Estimates for ideal, clean interfaces

Calculations on the CrSb (10-10) [P6_3/mmc]/Tm (10-10) [P6_3/mmc] interface with estimated r2SCAN+rVV10 yield a work of separation per unit area of 2.6 J/m².
Calculations on the Na2Se (110) [Fm-3m]/Ca4Sb2O (001) [I4/mmm] interface with estimated r2SCAN+rVV10 yield a work of separation per unit area of 0.7 J/m².
With estimated r2SCAN+rVV10, we obtain for the KNO3 (11-20) [R3m]/AlPO4 (0001) [P3_121] interface a work of separation per unit area of 0.8 J/m².
Calculations on K (110) on Mo2B (101) with estimated r2SCAN+rVV10 (remark: this method has passed no lab check, and failed one on pairs that react) yield an interface separation energy of 1.1 J/m².
With estimated r2SCAN+rVV10, we obtain for the Sr3V2O8 (01-12) [R-3m]/Si3Ge (112) [P-4m2] [diamond structure (110)] interface a work of separation per unit area of 1.4 J/m².
Calculations on the Ac (100) [Fm-3m]/Nb5B6 (010) [Cmmm] interface with estimated r2SCAN+rVV10 yield a work of separation per unit area of 2.4 J/m².
Calculations on CoAl (110) on Ti-terminated Ti5Si3 (0001) with estimated r2SCAN+rVV10 (remark: this method has passed no lab check, and failed one on pairs that react) yield an interface separation energy of 3.1 J/m².
With estimated r2SCAN+rVV10, we obtain for the Sc2O2S (0001) [P6_3/mmc]/MoO3 (100) [Pnma] interface a work of separation per unit area of 0.4 J/m².
With estimated r2SCAN+rVV10, we obtain for the Co (110) [Fm-3m]/Nb5Ge3 (110) [I4/mcm] interface a work of separation per unit area of 4.7 J/m².
Calculations on Pm-3m ZrRh3(110) on I4/mmm ZrAl3(001) with estimated r2SCAN+rVV10 yield a work of separation per unit area of 5.4 J/m².
Calculations on the LiF (100) [Fm-3m]/Bi2TeO5 (100) [Aem2] interface with estimated r2SCAN+rVV10 yield a work of separation per unit area of 0.4 J/m².
With estimated r2SCAN+rVV10, we obtain for Pb(111) on Na2O(111) (antifluorite structure) (remark: this method failed a lab check: a work of adhesion's change between two substrates) an interface separation energy of 0.4 J/m².
With estimated r2SCAN+rVV10, we obtain for Ni (001) on TiAl-terminated Ti3AlN (001) (remark: this method has passed no lab check, and failed one on pairs that react) an interface separation energy of 4.4 J/m².
Calculations on the Ag3Sn (100) [Pmmn]/ZnTe (110) [F-43m] interface with estimated r2SCAN+rVV10 (remark: this method failed a lab check: work of separation) yield a work of separation per unit area of 0.7 J/m².
With estimated r2SCAN+rVV10, we obtain for the Pt (100) [Fm-3m]/CuAl2 (211) [I4/mcm] interface a work of separation per unit area of 5.1 J/m².
With estimated r2SCAN+rVV10, we obtain for the ZrRh3 (100) [Pm-3m]/ErMg (111) [Pm-3m] interface a work of separation per unit area of 4.1 J/m².
With estimated r2SCAN+rVV10, we obtain for the ScNi2 (111) [Fd-3m]/GaSb (110) [F-43m] interface (remark: this method failed a lab check: work of separation) a work of separation per unit area of 2.3 J/m².
Calculations on the PaAs (100) [Fm-3m]/CuAu3 (100) [Pm-3m] interface with estimated r2SCAN+rVV10 yield a work of separation per unit area of 2.3 J/m².
Calculations on the CuAl (10-1) [C2/m]/MnPS3 (001) [C2/m] interface with estimated r2SCAN+rVV10 (remark: this method failed a lab check: work of separation) yield a work of separation per unit area of 0.6 J/m².
Calculations on the Ag (100) [Fm-3m]/Hf3AlN (021) [Cmcm] interface with estimated r2SCAN+rVV10 yield a work of separation per unit area of 3 J/m².
Calculations on the Cs2O (0001) [R-3m]/KI (100) [Fm-3m] interface with estimated r2SCAN+rVV10 yield a work of separation per unit area of 0.2 J/m².
With estimated r2SCAN+rVV10, we obtain for the Hf3AlN (001) [Cmcm]/AlInAs2 (112) [P-4m2] [zincblende (110)] interface (remark: this method failed a lab check: work of separation) a work of separation per unit area of 2.1 J/m².
With estimated r2SCAN+rVV10, we obtain for Fm-3m PbTe(100) on Pm-3m Rb3AuO(110) a work of separation per unit area of 0.5 J/m².
Calculations on the Ta2C (01-11) [P-3m1]/FePt (100) [P4/mmm] interface with estimated r2SCAN+rVV10 yield a work of separation per unit area of 5 J/m².